Surrogate-model predictions

Calculations on a complex of nitrogen replacing oxygen and a hafnium vacancy defect in baddeleyite-type hafnium oxide with surrogate HSE yield a binding energy (positive if they attract) (Fermi level at the conduction band's bottom) of -1.02 eV.